Q: What does ML-HSE06 with spin–orbit coupling give for the In0.25Al0.125Ga0.625As–Ge heterointerface on InP(001) (remark: this method failed a lab check)?
A: The Ec(second layer) - Ec(first layer) is -0.07 eV.

Task: estimate the ML-HSE06 with spin–orbit coupling result for the GaAs–In0.4375Ga0.5625As0.875P0.125 heterointerface on GaAs(110) (remark: this method failed a lab check).
Answer: Ec(second layer) - Ec(first layer) -0.21 eV

Task: estimate the ML-HSE06 with spin–orbit coupling result for the CdS0.375Se0.5625Te0.0625–ZnCdSe (62.5% Zn) heterointerface on MgS0.75Te0.25(001) (remark: this method failed a lab check).
Answer: Ec(second layer) - Ec(first layer) 0.40 eV

Q: What does ML-HSE06 with spin–orbit coupling give for In0.3125Ga0.6875As0.375P0.625/Al0.375Ga0.625As on GaSb(001) (remark: this method failed a lab check)?
A: The Ec(second layer) - Ec(first layer) is 0.21 eV.

Task: estimate the ML-HSE06 with spin–orbit coupling result for the SiGe (93.75% Ge)–Ge heterointerface on Si0.25Ge0.75(110) (remark: this method failed a lab check).
Answer: Ec(second layer) - Ec(first layer) -0.01 eV

Q: What does ML-HSE06 with spin–orbit coupling give for the InGaP (43.75% In)–InGaP (56.25% In) heterointerface on Al0.5625Ga0.4375P(001) (remark: this method failed a lab check)?
A: The Ec(second layer) - Ec(first layer) is -0.07 eV.

Task: estimate the ML-HSE06 with spin–orbit coupling result for the Al0.625Ga0.375As0.125P0.875–InGaP (56.25% In) heterointerface on InP(001) (remark: this method failed a lab check).
Answer: Ec(second layer) - Ec(first layer) 0.08 eV

Task: estimate the ML-HSE06 with spin–orbit coupling result for the AlAsP (31.25% P)–InAlAs (50% In) heterointerface on In0.25Al0.75As(001) (remark: this method failed a lab check).
Answer: Ec(second layer) - Ec(first layer) 0.12 eV

Q: What does ML-HSE06 with spin–orbit coupling give for the Al0.25Ga0.75As0.25P0.75–Hg0.25Zn0.1875Mg0.5625S heterointerface on Ge(110) (remark: this method failed a lab check)?
A: The Ec(second layer) - Ec(first layer) is -0.54 eV.

Q: What does ML-HSE06 with spin–orbit coupling give for In0.875Ga0.125As/In0.8125Ga0.1875As0.9375P0.0625 on InAs0.6875Sb0.3125(001) (remark: this method failed a lab check)?
A: The Ec(second layer) - Ec(first layer) is 0.04 eV.

Q: What does ML-HSE06 with spin–orbit coupling give for the MgSSe (93.75% Se)–InP heterointerface on InP(001) (remark: this method failed a lab check)?
A: The Ec(second layer) - Ec(first layer) is -0.80 eV.

Task: estimate the ML-HSE06 with spin–orbit coupling result for the GaAs–Zn0.8125Cd0.1875S0.875Se0.125 heterointerface on GaAs(001) (remark: this method failed a lab check).
Answer: Ec(second layer) - Ec(first layer) 0.02 eV

Task: estimate the ML-HSE06 with spin–orbit coupling result for the MgSSe (93.75% Se)–InAlAs (56.25% In) heterointerface on GaAs(001) (remark: this method failed a lab check).
Answer: Ec(second layer) - Ec(first layer) -0.35 eV

Task: estimate the ML-HSE06 with spin–orbit coupling result for the SiGe (18.75% Ge)–GaAs heterointerface on Si0.5Ge0.5(110) (remark: this method failed a lab check).
Answer: Ec(second layer) - Ec(first layer) 0.32 eV

Task: estimate the ML-HSE06 with spin–orbit coupling result for ZnTe/In0.4375Ga0.5625As0.75P0.25 on Hg0.0625Cd0.9375S(001) (remark: this method failed a lab check).
Answer: Ec(second layer) - Ec(first layer) -1.23 eV

Task: estimate the ML-HSE06 with spin–orbit coupling result for In0.6875Al0.25Ga0.0625As/CdS on InP(001) (remark: this method failed a lab check).
Answer: Ec(second layer) - Ec(first layer) -0.14 eV

Q: What does ML-HSE06 with spin–orbit coupling give for the SiSn (6.25% Sn)–SiGe (34.375% Ge) heterointerface on GaAs(110) (remark: this method failed a lab check)?
A: The Ec(second layer) - Ec(first layer) is 0.12 eV.

Task: estimate the ML-HSE06 with spin–orbit coupling result for GaSb/In0.8125Al0.1875As on InP(001) (remark: this method failed a lab check).
Answer: Ec(second layer) - Ec(first layer) -0.78 eV

Q: What does ML-HSE06 with spin–orbit coupling give for Mg0.375Cd0.0625Zn0.5625O/Al0.5625Ga0.4375N on In0.25Al0.125Ga0.625N(10−10) (remark: this method failed a lab check)?
A: The Ec(second layer) - Ec(first layer) is 0.50 eV.

Task: estimate the ML-HSE06 with spin–orbit coupling result for GaAs0.875P0.125/In0.8125Al0.1875As on GaSb(001) (remark: this method failed a lab check).
Answer: Ec(second layer) - Ec(first layer) 0.02 eV

Task: estimate the ML-HSE06 with spin–orbit coupling result for the InGaAs (75% In)–In0.375Al0.625As0.6875Sb0.3125 heterointerface on InP(001) (remark: this method failed a lab check).
Answer: Ec(second layer) - Ec(first layer) 0.92 eV

Q: What does ML-HSE06 with spin–orbit coupling give for Si0.8125Ge0.1875/Si0.375Ge0.59375Sn0.03125 on GaAs(110) (remark: this method failed a lab check)?
A: The Ec(second layer) - Ec(first layer) is 0.30 eV.

Task: estimate the ML-HSE06 with spin–orbit coupling result for the ZnO–AlGaN (18.75% Al) heterointerface on ZnO(0001) (remark: this method failed a lab check).
Answer: Ec(second layer) - Ec(first layer) 0.51 eV

Task: estimate the ML-HSE06 with spin–orbit coupling result for the AlAs–Al0.125Ga0.875Sb0.6875P0.3125 heterointerface on AlAs(001) (remark: this method failed a lab check).
Answer: Ec(second layer) - Ec(first layer) 0.19 eV

Q: What does ML-HSE06 with spin–orbit coupling give for the InGaP (50% In)–AlAsP (56.25% P) heterointerface on GaAs(001) (remark: this method failed a lab check)?
A: The Ec(second layer) - Ec(first layer) is -0.30 eV.

Task: estimate the ML-HSE06 with spin–orbit coupling result for Si0.34375Ge0.65625/ZnS0.3125Se0.5625Te0.125 on Si(001) (remark: this method failed a lab check).
Answer: Ec(second layer) - Ec(first layer) 0.07 eV

Q: What does ML-HSE06 with spin–orbit coupling give for the InAs–CdS heterointerface on In0.3125Al0.6875As0.4375Sb0.5625(001) (remark: this method failed a lab check)?
A: The Ec(second layer) - Ec(first layer) is 0.36 eV.

Q: What does ML-HSE06 with spin–orbit coupling give for the AlGaP (50% Al)–InAlP (62.5% In) heterointerface on In0.3125Ga0.6875P(001) (remark: this method failed a lab check)?
A: The Ec(second layer) - Ec(first layer) is 0.24 eV.

Q: What does ML-HSE06 with spin–orbit coupling give for the InAlP (87.5% In)–Zn0.5625Cd0.1875Mg0.25Se heterointerface on InAs0.875P0.125(001) (remark: this method failed a lab check)?
A: The Ec(second layer) - Ec(first layer) is 0.16 eV.

Task: estimate the ML-HSE06 with spin–orbit coupling result for the Al0.1875Ga0.8125As0.4375P0.5625–InP heterointerface on In0.277Al0.723As(110) (remark: this method failed a lab check).
Answer: Ec(second layer) - Ec(first layer) -0.15 eV

Q: What does ML-HSE06 with spin–orbit coupling give for the GaAsSb (18.75% Sb)–AlAs heterointerface on Ge(110) (remark: this method failed a lab check)?
A: The Ec(second layer) - Ec(first layer) is 0.02 eV.

Q: What does ML-HSE06 with spin–orbit coupling give for the GaAsP (37.5% P)–Zn0.125Cd0.8125Mg0.0625Se heterointerface on GaAs(001) (remark: this method failed a lab check)?
A: The Ec(second layer) - Ec(first layer) is -0.69 eV.